Estimates only: a machine-learned model predicted what each named method would give, and no value below is a calculation or measurement. Some random noise has been added.

The estimated HSE06 pairing energy (positive if bound) for neutral defects for Sb on S's site next to vanadium on W's site in 2H-WS2 (P63/mmc) is 0.08 eV.
Entry for a complex of substitutional Re and substitutional Zn in diamond-cubic Ge (No. 227): estimated HSE06 binding energy for neutral pair from neutral constituents (energy released on pairing) = about 0.1 eV.
Evaluating the trap binding energy (last interstitial only, all species neutral, positive if trapped) for the Sc interstitial held at a vacancy whose nearest neighbours include one Al in diamond cubic Si with estimated HSE06 gives about 2.55 eV.
This section concerns the Y$_2$In/SiGe(001) heterointerface hosting Al substituting for Si (remark: an idealized interface), whose segregation energy (minimum dopant energy over interface sites minus its energy within the semiconductor) in estimated r²SCAN is about -1.07 eV.
The estimated HSE06 number for the complex binding energy (isolated defects minus complex) for neutral pair from neutral constituents of Pd in an interstitial position paired with a Br atom occupying a Si lattice site in zinc-blende SiGe (chemically ordered alloy) is 1.66 eV.
Using estimated HSE06, we find that the pair binding energy (energy released on pairing) for neutral defects for the Cr–B complex (Cr_i–B_i) in zinc-blende SiGe (atomically ordered alloy) is about 1.9 eV.
The estimated r²SCAN prediction for the segregation energy of substitutional Si at an interface site in the Sn/Ge(111) stack (remark: an idealized interface) is about -0.1 eV.
The estimated HSE06 functional places the complex binding energy (energy released on pairing) for neutral defects for the complex formed by S at an interstitial site and a substitutional Nb impurity at the Ge site in quartz-type germanium(IV) oxide at 3.71 eV.
Modelling vanadium in an interstitial position paired with Hf in an interstitial position in wurtzite BeO (P63mc) with estimated HSE06, one finds that the complex binding energy (positive means attraction) for neutral pair from neutral constituents is -0.10 eV.
